Surrogate-model predictions

According to surrogate r2SCAN+rVV10, P42/mnm RuO2(100) on C2/m In2Ge2O7(010) (remark: this method failed a lab check: work of separation) has an interfacial work of separation of 1.04 J/m^2.